Estimated by a model fitted to DFT

* Co2Si(100) (Pnma)/CdS(11-20) (P63mc) interface: estimated r2SCAN+rVV10 (remark: this method failed a lab check: work of separation) interface separation energy 2.08 J/m2
* Pd5B2(100) (C2/c)/YNi2(110) (Fd-3m) interface: estimated r2SCAN+rVV10 interface separation energy 3.57 J/m2
* F-43m AlAs(110) on Imma NiFe2O4(100) [spinel (110)]: estimated r2SCAN+rVV10 interface separation energy 1.98 J/m2
* P63/mcm Zr5Ge3(10-10) on P21/c La2Si2O7(011): estimated r2SCAN+rVV10 (remark: this method failed a lab check: work of separation) interface separation energy 1.65 J/m2
* P213 CoSi(110) on I-4 Ni3P(110): estimated r2SCAN+rVV10 interface separation energy 2.75 J/m2
* Im-3m Ta(110) on Pmmn Ag3Sn(021): estimated r2SCAN+rVV10 interface separation energy 2.9 J/m2
* NbTe2(20-1) (C2/m)/NbAs(001) (I41md) interface: estimated r2SCAN+rVV10 interface separation energy 2.12 J/m2
* ZrRu(100) (Pm-3m)/Ca2Si(100) (Pnma) interface: estimated r2SCAN+rVV10 (remark: this method failed a lab check: work of separation) interface separation energy 2.53 J/m2
* Cr(111) (Im-3m)/DyH2(110) (Fm-3m) interface: estimated r2SCAN+rVV10 interface separation energy 2.19 J/m2
* NbB(010) (Cmcm)/Ba2SnO4(001) (I4/mmm) interface: estimated r2SCAN+rVV10 (remark: this method failed a lab check: work of separation) interface separation energy 1.32 J/m2
* Ta(110) (Im-3m)/Mg2SiO4(010) (Pnma) interface: estimated r2SCAN+rVV10 (remark: this method failed a lab check: work of separation) interface separation energy 1.77 J/m2
* Pt(111) (Fm-3m)/YB2(10-10) (P6/mmm) interface: estimated r2SCAN+rVV10 interface separation energy 6.14 J/m2
* Fd-3m LaPt2(110) on Pm-3m KMgH3(110): estimated r2SCAN+rVV10 (remark: this method failed a lab check: work of separation) interface separation energy 1.63 J/m2
* NdGa2(0001) (P6/mmm)/TiC(100) (Fm-3m) interface: estimated r2SCAN+rVV10 interface separation energy 2.28 J/m2
* ScPt3(111) (Pm-3m)/AlN(11-20) (P63mc) interface: estimated r2SCAN+rVV10 (remark: this method failed a lab check: work of separation) interface separation energy 2.45 J/m2
* V3Ge(110) (Pm-3n)/YOF(0001) (R-3m) interface: estimated r2SCAN+rVV10 (remark: this method failed a lab check: work of separation) interface separation energy 0.98 J/m2
* FeAs2(001) (Pnnm)/InVO4(011) (Cmcm) interface: estimated r2SCAN+rVV10 interface separation energy 1.44 J/m2
* SnS2(0001) (P-3m1)/6H SiC(0001)A interface: estimated r2SCAN+rVV10 interface separation energy 1.02 J/m2
* Fm-3m Ir(100) on C2/m Ga2O3(100): estimated r2SCAN+rVV10 (remark: this method failed a lab check: work of separation) interface separation energy 1.05 J/m2
* Ga(010) on top of VN(001): estimated r2SCAN+rVV10 (remark: this method has passed no lab check, and failed one on pairs that react) work of interfacial separation per unit area 1.34 J/m2
* Mg(10-10) (P63/mmc)/TaB2(10-12) (P6/mmm) interface: estimated r2SCAN+rVV10 interface separation energy 2.28 J/m2
* Cu2GeTe3(010) (Imm2)/Sb2Te2Se(0001) (R-3m) interface: estimated r2SCAN+rVV10 (remark: this method failed a lab check: work of separation) interface separation energy 0.24 J/m2
* In(101) on TaB(101) (CrB structure): estimated r2SCAN+rVV10 (remark: this method has passed no lab check, and failed one on pairs that react) work of interfacial separation per unit area 2.39 J/m2
* Ir(111) on top of Mo2C(111): estimated r2SCAN+rVV10 (remark: this method has passed no lab check, and failed one on pairs that react) work of interfacial separation per unit area 4.17 J/m2